Surrogate-model predictions

Formula & Theory & Remark & Work of separation W$_{sep}$ [J m⁻²] \\
\hline
MoSi$_2$(110) (I4/mmm) on a HfC(100) (Fm$\bar{3}$m) substrate & ML-r2SCAN+rVV10 & - & 2.64 \\
TiSe$_2$(0001) (P$\bar{3}$m1) on a Rb$_2$P$_3$(111) (Fmmm) substrate & ML-r2SCAN+rVV10 & this method failed a lab check: work of separation & 0.61 \\
Mg(0001) on HfO2(111) (baddeleyite structure) & ML-r2SCAN+rVV10 & this method failed a lab check: a work of adhesion's change between two substrates & 0.84 \\
TiRu(100) (Pm$\bar{3}$m) on a Cu$_3$Al(001) (Pmmn) substrate & ML-r2SCAN+rVV10 & - & 3.76 \\
CaMg$_2$N$_2$(0001) (P$\bar{3}$m1) on a Ba$_2$ZnN$_2$(001) (I4/mmm) substrate & ML-r2SCAN+rVV10 & - & 0.8 \\
P63/mmc Ti(10-10) on P-1 Mg2V2O7(001) & ML-r2SCAN+rVV10 & this method failed a lab check: work of separation & 2.29 \\
TiB(101) (Pnma) on a Cu$_2$HgSiS$_4$(010) (Pmn2$_1$) substrate & ML-r2SCAN+rVV10 & this method failed a lab check: work of separation & 3.18 \\
P63/mmc WS2(0001) on R-3m Bi2Te2Se(0001) & ML-r2SCAN+rVV10 & - & 0.25 \\
CaTe(100) (Fm$\bar{3}$m) on a HfS$_2$(0001) (P$\bar{3}$m1) substrate & ML-r2SCAN+rVV10 & - & 0.33 \\
Ta$_2$AlC(0001) (P6$_3$/mmc) on a Li(110) (Im$\bar{3}$m) substrate & ML-r2SCAN+rVV10 & - & 2.47 \\
Cr(111) (Im$\bar{3}$m) on a TiRe(111) (Pm$\bar{3}$m) substrate & ML-r2SCAN+rVV10 & - & 6.52 \\
TaSi$_2$(10$\bar{1}$1) (P6$_4$22) on a ScPt(110) (Pm$\bar{3}$m) substrate & ML-r2SCAN+rVV10 & - & 3.15 \\
PtSe$_2$(0001) (P$\bar{3}$m1) on a LiO(10$\bar{1}$0) (P6$_3$/mmc) substrate & ML-r2SCAN+rVV10 & this method failed a lab check: work of separation & 0.29 \\
InF$_3$(01$\bar{1}$2) (R$\bar{3}$c) on a MgSiAs$_2$(100) (I$\bar{4}$2d) substrate & ML-r2SCAN+rVV10 & - & 1.63 \\
Zr(0001) (P6$_3$/mmc) on a ZnSb(001) (Pbca) substrate & ML-r2SCAN+rVV10 & this method failed a lab check: work of separation & 2.37 \\
Zr$_5$Ge$_3$(10$\bar{1}$0) (P6$_3$/mcm) on an YPt$_3$(100) (Pm$\bar{3}$m) substrate & ML-r2SCAN+rVV10 & - & 4.82 \\
Pm-3m KZnF3(100) on Fd-3m Ge(100) & ML-r2SCAN+rVV10 & - & 0.8 \\
Im-3m Cs(111) on F-43m CuI(111)B & ML-r2SCAN+rVV10 & this method failed a lab check: work of separation & 0.85 \\
ScSe(100) (Fm$\bar{3}$m) on a LiZnP(110) (F$\bar{4}$3m) substrate & ML-r2SCAN+rVV10 & this method failed a lab check: work of separation & 0.93 \\
MgSiAs$_2$(100) (I$\bar{4}$2d) on a TiS$_2$(0001) (P$\bar{3}$m1) substrate & ML-r2SCAN+rVV10 & - & 0.81 \\
WC(10$\bar{1}$0) (P$\bar{6}$m2) on a ScF$_3$(110) (Pm$\bar{3}$m) substrate & ML-r2SCAN+rVV10 & this method failed a lab check: work of separation & 0.66 \\
YZn(110) (Pm$\bar{3}$m) on a RbHoO$_2$(0001) (R$\bar{3}$m) substrate & ML-r2SCAN+rVV10 & this method failed a lab check: work of separation & 0.29 \\
TaC(100) (Fm$\bar{3}$m) on a Ba$_3$In$_2$O$_6$(001) (I4/mmm) substrate & ML-r2SCAN+rVV10 & this method failed a lab check: work of separation & 1.12 \\
Nb$_2$GaC(0001) (P6$_3$/mmc) on a HfSiO$_4$(101) (I4$_1$/amd) substrate & ML-r2SCAN+rVV10 & this method failed a lab check: work of separation & 1.87 \\
La(111) on TiO2(001) (brookite structure) & ML-r2SCAN+rVV10 & this method failed a lab check: a work of adhesion's change between two substrates & 2.14 \\
Imm2 Cu2GeTe3(121) on P42/mnm Bi2MgO6(101) & ML-r2SCAN+rVV10 & this method failed a lab check: work of separation & 1.7 \\
SrTl(100) (Pm$\bar{3}$m) on a BeO(11$\bar{2}$0) (P6$_3$mc) substrate & ML-r2SCAN+rVV10 & this method failed a lab check: work of separation & 0.7 \\
Fm-3m AcH2(111) on P6/mmm LaCu2(10-11) & ML-r2SCAN+rVV10 & - & 1.37 \\
Nb$_5$Se$_4$(100) (I4/m) on a HfTe$_3$(001) (P2$_1$/m) substrate & ML-r2SCAN+rVV10 & - & 0.23 \\
HoTe(100) (Fm$\bar{3}$m) on a ScF$_3$(110) (Pm$\bar{3}$m) substrate & ML-r2SCAN+rVV10 & this method failed a lab check: work of separation & 0.78 \\
Ir(001) on TaB(101) (CrB structure) & ML-r2SCAN+rVV10 & this method has passed no lab check, and failed one on pairs that react & 5.18 \\
Sc(0001) deposited on NiSi(011) & ML-r2SCAN+rVV10 & this method has passed no lab check, and failed one on pairs that react & 4.03 \\